Within ML-G0W0 with spin-orbit coupling, BeZn₃Se₂S₂ [P222, #16] is found to have an estimated band gap of 3.7 eV.